| Compound | Space group | Case | Method | Surface formation energy [J/m2] |
|---|---|---|---|---|
| BiCu4O4 | P4/nmm | (001) surface | ML-r²SCAN+rVV10 | 0.54 |